Estimated by a model fitted to DFT

CoSn(0001) on a ZnV2O6(10-1) substrate
functional: ML-estimated r2SCAN+rVV10
remark: this method failed a lab check: work of separation
interface separation energy: 1.25 J/m2

FeNi(001) on a NiTe2(0001) substrate
functional: ML-estimated r2SCAN+rVV10
interface separation energy: 1.94 J/m2

I4/mmm WSi2(101) on P212121 BaGeO3(001)
functional: ML-estimated r2SCAN+rVV10
remark: this method failed a lab check: work of separation
interface separation energy: 0.79 J/m2

Ba2PbO4(001) on a Ba3TiS5(001) substrate
functional: ML-estimated r2SCAN+rVV10
interface separation energy: 0.66 J/m2

Ni(110) on a Zn(0001) substrate
functional: ML-estimated r2SCAN+rVV10
interface separation energy: 3.6 J/m2

P63/mmc Ti3SiC2(0001) on Pnma Pt2Ge3(100)
functional: ML-estimated r2SCAN+rVV10
interface separation energy: 4.07 J/m2

SnWO4(010) on a Rb2Se(111) substrate
functional: ML-estimated r2SCAN+rVV10
interface separation energy: 0.65 J/m2

P42/mnm TaO2(110) on C2/m Pt3Si(110)
functional: ML-estimated r2SCAN+rVV10
interface separation energy: 1.89 J/m2